formula, space group, case, method, remark, result
Ba2MnZn2WO8, P2, "Ba on Zn's site, in the growth that favours it most", ML-r2SCAN with HSE06 band edges, further charges may be stable, ΔH_f (E_F = E_VBM + E_g/2) 2.76 eV
AgCo3FeAl3Mg4(103) slab, I4/mcm, -, ML-r²SCAN, -, work function Φ 3.78 eV